Predictions of a model fitted to DFT for known or invented materials (not first-principles results)

According to ML-r2SCAN+rVV10, monoclinic C14H12Au2 (Cm) has an electron effective mass of 1.32 m_e.

According to ML-DFT (r2SCAN), orthorhombic NaGaF4 (Cmcm) has an electron effective mass of 0.58 m_e.